Machine-learning estimates, not calculations

{"formula": "3C-SiC", "sg": "F-43m", "case": "W_i diffusion, 2+ charge state", "xc": "ML-DFT-r2SCAN", "migration barrier [eV]": 2.07}
{"formula": "corundum (Al2O3)", "case": "Fe_i-Cr_i complex", "xc": "estimated DFT-HSE06", "binding energy E_b (isolated defects minus complex) for Cr_i′ + Fe_i× → (Cr_i-Fe_i)′ [eV]": 0.91}
{"formula": "cubic In2O3", "case": "Li_In-C_O complex", "xc": "ML-estimated DFT-HSE06", "remark": "shallow levels aren't counted", "transition level ε(4+/2+) measured down from the CBM [eV]": 0.73}
{"formula": "monoclinic HfO2", "case": "N_i-Al_Hf complex", "xc": "ML-predicted DFT-HSE06", "remark": "shallow levels aren't counted", "transition level ε(0/2-) measured from the VBM [eV]": 3.07}
{"formula": "zinc-blende SiGe", "sg": "F-43m", "case": "Ag on Ge's site next to interstitial K, an ordered alloy", "xc": "surrogate DFT-HSE06", "binding energy E_b (isolated defects minus complex) for Ag_Ge′ + K_i• → (Ag_Ge-K_i)× [eV]": 0.73}
{"formula": "monoclinic ZrO2", "case": "S_O-F_O complex", "xc": "surrogate DFT-HSE06", "binding energy E_b (isolated defects minus complex) for Fermi level at the host's own trapped hole's level [eV]": -0.7}
{"formula": "GaN", "case": "Sn_Ga-In_Ga complex", "xc": "estimated DFT-HSE06", "binding energy E_b (isolated defects minus complex) for Fermi energy at mid-gap [eV]": -0.02}
{"formula": "anatase TiO2", "sg": "I41/amd", "case": "Al on Ti's site next to interstitial Cu", "xc": "surrogate DFT-HSE06", "binding energy E_b (isolated defects minus complex) for Al_Ti• + Cu_i•• → (Al_Ti-Cu_i)••• [eV]": 0.4}